# A fitted model's guesses for possibly hypothetical materials

crystal & space group & system & method & result \\
\hline
tetragonal Sr$_5$Mg$_2$Ga$_6$Pt & P4/m & - & ML-r²SCAN & R(650 nm) 57 % \\
triclinic Li$_2$Cu$_2$Si$_4$O$_{11}$ & P-1 & - & ML-r²SCAN & elastic modulus c$_{11}$ 139 GPa \\
monoclinic NaYNiCl$_6$ & C2 & - & ML-r²SCAN+U+rVV10 shifted to the HSE06 gap & long-wavelength index of refraction 1.7 \\
monoclinic Ti$_6$SnGeO$_{16}$ & Pm & - & ML-r²SCAN shifted to the HSE06 gap & ν$_d$ 22 \\
AlGaAs (Al fraction 0.3125)/AlGaAs (Al fraction 0.6875) heterojunction grown on Al$_{0.3125}$Ga$_{0.6875}$P(001) & - & - & ML-HSE06+SOC & estimated E$_g$(Al$_{0.6875}$Ga$_{0.3125}$As) 1.5 eV \\
monoclinic Cu(ClO$_4$)$_2$·8H$_2$O & P2$_1$/c & - & ML-r²SCAN+rVV10 shifted to the HSE06 gap & ideal solar cell efficiency for a 0.5 μm thick absorber with direct absorption only 0 % \\
PdCu4Ag & F-43m & - & ML-r²SCAN & −ε′/ε″ (633 nm) 0.5 \\
monoclinic RbGaBr$_3$ & P2$_1$/c & - & ML-r²SCAN+SOC & bandgap (r2SCAN, SOC included) 3.7 eV \\
orthorhombic Lu$_2$Se$_2$S & Immm & (101) surface, from the bulk band edges & ML-r²SCAN+rVV10 & electron affinity (EA) 4.3 eV \\
monoclinic BaSrInF$_7$ & C2/c & - & ML-r²SCAN & estimated change in band gap per unit volumetric strain -3.2 eV \\
tetragonal Cs$_4$Cd$_5$Cu$_{15}$Sb$_{12}$ & I4/m & - & ML-r²SCAN & position of the lowest plasmon resonance 12 eV \\
orthorhombic CsSrPO$_4$ & Pnma & - & ML-r²SCAN+SOC & SOC-induced spin-splitting parameter α (conduction band) 0.000 eV Å \\
orthorhombic Sr$_2$NbO$_3$N & Cmcm & - & ML-HSE06 & estimated minimum direct energy gap 1.5 eV \\
orthorhombic YCu$_4$Zn & Cmmm & - & ML-r²SCAN & fraction of daylight transmitted by a 10-nm-thick film 45 % \\
triclinic Hf$_2$Cr$_3$Mo$_5$F$_{30}$ & P1 & - & ML-r²SCAN+U & maximum ω$_{LO}$(Γ) 682 cm^-1 \\
tetragonal La$_3$Al$_7$Bi$_6$Se$_4$ & I4$_1$/amd & - & ML-r²SCAN+rVV10 & elastic modulus c$_{13}$ 33 GPa \\